Machine-learning estimates, not calculations

According to ML-r2SCAN+rVV10, the trigonal Ni2In3(10-10)/cubic LuRh2(110) interface has a separation work of 3.24 J m-2. According to ML-r2SCAN+rVV10, the body-centered tetragonal In(001)/cubic GeTe(110) interface (remark: this method failed a lab check: work of separation) has a separation work of 0.66 J m-2. At the ML-r2SCAN+rVV10 level, the orthorhombic CaTi2O4(001)/rhombohedral GaBO3(10-11) interface (remark: this method failed a lab check: work of separation) shows a separation work of 2.09 J m-2. At the ML-r2SCAN+rVV10 level, P63/mmc Ti2InN(0001) on P63/mmc MoTe2(0001) (remark: this method failed a lab check: work of separation) shows a separation work of 1.94 J m-2. At the ML-r2SCAN+rVV10 level, the orthorhombic TiSi(001)/orthorhombic K2Se3(110) interface (remark: this method failed a lab check: work of separation) shows a separation work of 1.39 J m-2. At the ML-r2SCAN+rVV10 level, the rock-salt ThP(100)/δ-UO3(100) interface (remark: this method failed a lab check: work of separation) shows a separation work of 2.15 J m-2. According to ML-r2SCAN+rVV10, the orthorhombic Y4C5(110)/rhombohedral LiPb(10-11) interface has a separation work of 1.42 J m-2. According to ML-r2SCAN+rVV10, Ag(111) bonded to WO3(010) (remark: this method failed a lab check: a work of adhesion's change between two substrates) has an ideal work of separation (W_sep) of 0.61 J m-2. At the ML-r2SCAN+rVV10 level, the B2 HoRh(110)/rhombohedral SnSb2Te4(0001) interface (remark: this method failed a lab check: work of separation) shows a separation work of 1.63 J m-2. According to ML-r2SCAN+rVV10, Os(0001) bonded to ZrSi(111) (remark: this method has passed no lab check, and failed one on pairs that react) has an ideal work of separation (W_sep) of 4.18 J m-2. According to ML-r2SCAN+rVV10, the hexagonal Co(0001)/MoSi2-type TaNi2(110) interface has a separation work of 4.59 J m-2. At the ML-r2SCAN+rVV10 level, the L12 ScRh3(111)/orthorhombic Cu2SnTe3(121) interface shows a separation work of 2.64 J m-2. According to ML-r2SCAN+rVV10, Fe(110) bonded to W2B(101) (remark: this method has passed no lab check, and failed one on pairs that react) has an ideal work of separation (W_sep) of 4.97 J m-2. At the ML-r2SCAN+rVV10 level, the tetragonal Zr3Ge(100)/cubic Si(110) interface (remark: this method failed a lab check: work of separation) shows a separation work of 3.71 J m-2. According to ML-r2SCAN+rVV10, Cmcm CrB(010) on Pm-3m BaSnO3(100) (remark: this method failed a lab check: work of separation) has a separation work of 3.64 J m-2. At the ML-r2SCAN+rVV10 level, Y(0001) bonded to polar orthorhombic hafnia-structured HfO2(110) (remark: this method failed a lab check: a work of adhesion's change between two substrates) shows an ideal work of separation (W_sep) of 2.28 J m-2.